Values estimated by a neural network for real and hypothetical materials (not simulated directly).

| Formula | Symmetry | Theory | Cohesive energy [eV/atom] |
|---|---|---|---|
| HfIrSn4 | No. 63 | ML-r²SCAN | 4.58 |
| PmY2Sc2In4F27 | P1 | ML-r²SCAN | 5.13 |